Approximate values from a learned model for possibly hypothetical materials (not first-principles results)

[ML-r2SCAN] ZnBe2CdTe4 (space group I-42m): mean lattice thermal conductivity with one isotope of each element at 300 K by the Boltzmann equation in r2SCAN = 9.5 W/(m K)
[ML-r2SCAN] trigonal YSc3Se6 (space group P3, trigonal): mean lattice thermal conductivity with one isotope of each element at 300 K by the Boltzmann equation in r2SCAN = 2.23 W/(m K)
[ML-r2SCAN] KRbNaAsO4 (space group Imm2), temperature: 300: mean lattice thermal conductivity with one isotope of each element at 300 K by the Boltzmann equation in r2SCAN = 1.08 W/(m K)
[ML-r2SCAN] tetragonal NaMgIrH6 (space group P4/nmm, tetragonal), at 300 K: isotopically pure lattice thermal conductivity = 5.1 W/(m K)
[ML-r2SCAN+U] monoclinic Sr2La2Co3Ge2O12 (space group C2/c, monoclinic), at 300 K: isotopically pure lattice thermal conductivity = 1.84 W/(m K)
[ML-r2SCAN] Bi2S3 (space group Pbcn), at 300 K: isotopically pure lattice thermal conductivity = 1.16 W/(m K)
[ML-r2SCAN] monoclinic RbBa2F5 (space group P2_1/c, monoclinic), at 300 K: isotopically pure lattice thermal conductivity = 1.38 W/(m K)
[ML-r2SCAN] monoclinic SrCaZnN2 (space group C2/m, monoclinic), at 300 K: isotopically pure lattice thermal conductivity = 5.2 W/(m K)